Approximate values from a learned model for materials that may not exist (not calculations)

## Al3MoRu2 [Cm]
ML-r2SCAN results
shear elastic modulus: 101 GPa

## Zr3Zn2Cr2As [Cmcm]
ML-r2SCAN results
shear elastic modulus: 66 GPa

## Co2Ni14Pt7RhN8 [R32]
ML-LDA results
shear elastic modulus: 79 GPa

## GaTeCl [Pnnm, No. 58]
ML-r2SCAN results
shear elastic modulus: 11.5 GPa

## AlInO2 [R-3m]
ML-r2SCAN results
shear elastic modulus: 100 GPa

## FeZn2LiS4 [Pmc21, No. 26]
ML-r2SCAN results
shear elastic modulus: 23.7 GPa

## PbSn2Na12Br18 [P-1, No. 2]
ML-r2SCAN+rVV10 results
shear elastic modulus: 10.8 GPa

## NiTc2Hf3 [P-3m1, No. 164]
ML-r2SCAN results
shear elastic modulus: 89 GPa